Estimated by a model fitted to DFT

Formula & Functional & Remark & Work of separation W_sep [J m⁻²] \\
\hline
ScVO4(100) (I4_1/amd) covered by HfGeO4(112) (I4_1/a) & ML-r2SCAN+rVV10 & - & 1.75 \\
Os(0001) deposited on WO3(010) & ML-r2SCAN+rVV10 & this method failed a lab check: a work of adhesion's change between two substrates & 0.87 \\
TaB(001) (Cmcm) covered by Li(111) (Im-3m) & ML-r2SCAN+rVV10 & - & 2.62 \\
ScNiBi(100) (F-43m) covered by Na2S(110) (Fm-3m) & ML-r2SCAN+rVV10 & - & 1.04 \\
Fm-3m Ir(110) on C2/m NbAs2(001) & ML-r2SCAN+rVV10 & - & 4.45 \\
BiAlO3(11-20) (R3c) covered by Cu6Sn5(001) (C2/c) & ML-r2SCAN+rVV10 & this method failed a lab check: work of separation & 1.11 \\
Au(111) deposited on Ta2O5(100) & ML-r2SCAN+rVV10 & this method failed a lab check: a work of adhesion's change between two substrates & 0.59 \\
I4/mmm In(110) on P-3m1 BaMg2Sb2(10-11) & ML-r2SCAN+rVV10 & this method failed a lab check: work of separation & 0.63 \\